According to ML-DFT (r2SCAN), the (105) surface plane of TiP (titanium monophosphide) (#109) has a surface energy of 1.72 J/m2.
At the ML-HSE06 + spin-orbit coupling level, Al0.3125Ga0.6875N/In0.25Al0.4375Ga0.3125N on GaN(0001) (remark: this method failed a lab check) shows an electron barrier from the first layer into the second of -0.57 eV.
According to ML-r2SCAN+rVV10 with HSE06 band edges, a film of rhodium(111) on orthorhombic perovskite-type calcium stannate (001) has an electron barrier of 1.06 eV.
At the ML-DFT (r2SCAN) level, the (001) surface of Ti3Ag5 (C2/m) shows a surface energy of 1.07 J/m2.
According to ML-r2SCAN+rVV10, Sr5CaRu3H18 (#44) (remark: without LO-TO splitting) has a highest zone-center phonon of 1939 cm-1.
At the ML-DFT (r2SCAN) level, the (11-20) surface of KGeP (P63mc) shows a surface energy of 0.54 J/m2.
According to ML-hybrid DFT (HSE06), K2LaMgTe5 (#229) has a predicted band gap of 0.00 eV.
At the ML-hybrid DFT (HSE06) level, an O-on-As substitution (OAs) in MgAs2 (#98) (remark: further charges may be stable) shows a transition level above valence band (+1/0) of 0.49 eV.
According to ML-r2SCAN+rVV10, melt-quenched amorphous niobium silicon tungsten oxide (Si/(Nb+Si+W) = 0.1, W/(Nb+Si+W) = 0.07) (remark: a learned potential made the glass) has a formation energy of -2.78 eV/atom.
According to ML-r2SCAN+rVV10 with HSE06 band edges, the 1L-GeSe/rhodium ditelluride interface (remark: this method failed a lab check) has an electron barrier of 1.54 eV.
According to ML-r2SCAN+rVV10, Zr3Pb3I2N4O4F2 (#2) has an electron effective mass of 0.75 m_e.
According to ML-DFT (r2SCAN), a neutral vacancy on the Co sublattice (VCo) in Li2CoN (#191) (Co-rich limit) has a formation energy of 1.23 eV.
At the ML-HSE06 + spin-orbit coupling level, an InAs0.125P0.875/Zn0.3125Cd0.6875S0.4375Se0.5625 heterostructure, (001) orientation, at the in-plane lattice constant of InP (remark: this method failed a lab check) shows an electron barrier from the first layer into the second of -0.05 eV.
According to ML-DFT (r2SCAN), Na5Au10Ga16 (#176) has a predicted band gap of 0.00 eV.
At the ML-hybrid DFT (HSE06) level, a vacancy on the B sublattice (VB) in Cu3B3Te8S4 (#91) (remark: further charges may be stable) shows a transition level above valence band (0/-1) of 0.44 eV.
At the ML-r2SCAN+rVV10 level, Sr6Si2OS (#12) shows a shear modulus of 25.7 GPa.
According to ML-r2SCAN with HSE06 band edges, a N-on-O substitution (NO) in Ba9Y2Si6O24 (#148) (remark: further charges may be stable) has a transition level above valence band (+1/0) of 1.15 eV.
At the ML-r2SCAN, from the Fermi surface level, Y2AgZn7 (#115) shows a mean plasma frequency of 5.95 eV.
At the ML-r2SCAN+D3 level, melt-quenched amorphous Ge–As–Se–S (16 at.% Ge, 40 at.% As, 41 at.% Se and 3 at.% S) (remark: a learned potential made the glass) shows a formation energy of -0.04 eV/atom.
According to ML-DFT (r2SCAN), a neutral vacancy on the N sublattice (VN) in C16H19NO3S (#1) (N-rich limit) has a formation energy of 1.88 eV.
According to ML-r2SCAN+rVV10, MgNi4S5 (#194) has an electron effective mass of 0.94 m_e.
According to ML-HSE06+D3, GeAs4Se7 (P-3m1) has a predicted band gap of 0.66 eV.
According to ML-DFT (r2SCAN), Cs3Na3Ca3Y3MgH23 (#8) has an electron effective mass of 0.98 m_e.
According to ML-r2SCAN+rVV10 with HSE06 band edges, a film of trititanium aluminide (10-10) (P63/mmc) on MgPdF6(0001) (R-3) (remark: this method failed a lab check) has an electron barrier of 0.68 eV.